Learned estimates of DFT results for real and hypothetical materials:

formula  theory  remark  formation energy relative to the pure elements [eV atom⁻¹]
amorphous Ge–Sb–Te–S (26 at.% Ge, 29 at.% Sb, 18 at.% Te and 27 at.% S)  ML-r2SCAN+rVV10  a learned potential made the glass  0.0
amorphous In24S67Te9  ML-r2SCAN+rVV10  a learned potential made the glass  -0.3
amorphous Fe–Co–Ti–B (63 at.% Fe, 13 at.% Co, 13 at.% Ti and 11 at.% B)  ML-DFT (r2SCAN)  a learned potential made the glass  0.0
amorphous Si-P-Y-O-N (cation ratio Si:P:Y = 57:29:14, N/(N+O) = 0.47)  ML-r2SCAN+rVV10  a learned potential made the glass  -2.0
amorphous Sb–Te–Se (15 at.% Sb, 67 at.% Te and 18 at.% Se)  ML-r2SCAN+rVV10  a learned potential made the glass  0.0
amorphous In–Ge–Se (8 at.% In, 39 at.% Ge and 53 at.% Se)  ML-r2SCAN+rVV10  a learned potential made the glass  -0.2
amorphous Bi–As–Te–Se (19 at.% Bi, 21 at.% As, 35 at.% Te and 25 at.% Se)  ML-r2SCAN+rVV10  a learned potential made the glass  -0.1
amorphous Zn0.53Sn0.19Hf0.19Si0.09Ox  ML-r2SCAN+rVV10  a learned potential made the glass  -2.2
amorphous Fe70Si24Te6  ML-DFT (r2SCAN)  a learned potential made the glass  0.0
amorphous Si63La20Ta17 oxynitride with 16% N  ML-r2SCAN+rVV10  a learned potential made the glass  -2.8
amorphous Si28C27H32B13 at 2.413 g/cm³  ML-r2SCAN+rVV10  a learned potential made the glass  0.1
amorphous Ge59Sb17Sn2Te22  ML-r2SCAN+rVV10  a learned potential made the glass  0.1
amorphous Al–Zr–B (52 at.% Al, 41 at.% Zr and 7 at.% B)  ML-DFT (r2SCAN)  a learned potential made the glass  -0.3
amorphous Fe–B–P (40 at.% Fe, 44 at.% B and 16 at.% P)  ML-DFT (r2SCAN)  a learned potential made the glass  0.0
amorphous Si-Ca-O-N (cation ratio Si:Ca = 73:27, N/(N+O) = 0.39)  ML-r2SCAN+rVV10  a learned potential made the glass  -2.3
amorphous Zr87Hf5Ba5Al3 oxide  ML-r2SCAN+rVV10  a learned potential made the glass  -3.7